Output of a DFT surrogate for materials that may not exist

BiScO3/La0.5Y0.5ScO3 on Sr0.5Pb0.5Hf0.5Sn0.5O3(001) / an ML model of a dielectric-dependent hybrid+SOC (remark: this method failed a lab check) / ΔEc (La0.5Y0.5ScO3 relative to BiScO3): 1.91 eV
LaAl0.75Sc0.25O3/Ca0.5Pb0.5Hf0.25Ge0.75O3 interface, strained to SrTiO3 (001) / an ML model of a dielectric-dependent hybrid+SOC (remark: this method failed a lab check) / ΔEc (Ca0.5Pb0.5Hf0.25Ge0.75O3 relative to LaAl0.75Sc0.25O3): -1.53 eV
KTa0.5Nb0.5O3/KNbO3 interface, strained to SrZr0.5Ti0.5O3 (001) / an ML model of a dielectric-dependent hybrid+SOC (remark: this method failed a lab check) / ΔEc (KNbO3 relative to KTa0.5Nb0.5O3): -0.29 eV
Ba0.5Sr0.5Zr0.75Ti0.25O3/KTaO3 interface, strained to KTaO3 (001) / an ML model of a dielectric-dependent hybrid+SOC (remark: this method failed a lab check) / ΔEc (KTaO3 relative to Ba0.5Sr0.5Zr0.75Ti0.25O3): -0.74 eV